Ti17Ru31Ga16 in I-43m | ML-DFT-r2SCAN | estimated VBM–CBM gap 0.0 eV
Cs4Rb2CaCd2P4 in P3121, temperature: 300 | ML-r²SCAN+rVV10 | isotope-pure κ_ph at T = 300 K, averaged over directions (BTE, r2SCAN) 0.5 W m⁻¹ K⁻¹
interface between CoAl(110) and NaCl(001) | ML-r²SCAN+rVV10 with HSE06 band edges | electron injection barrier 3.1 eV
CsLuTa2O7 in P4/mmm | ML-DFT-HSE06 | ion-clamped dielectric constant 3.7
AgInSiS4 in I-4, Ag vacancy | ML-r²SCAN with HSE06 band edges (remark: further charges may be stable) | transition level ε(-/0) measured from the VBM 0.4 eV
Ba16SnPt2Au5 in Pmm2 | ML-DFT-r2SCAN | bulk modulus B 18 GPa
Y3Ir2(0001) in P-3m1 | ML-DFT-r2SCAN | WF 2.7 eV
Ag3VO4 in P2_12_12, absolute temperature 300 K | ML-DFT-r2SCAN | k_L (no isotope scattering) 0.8 W m⁻¹ K⁻¹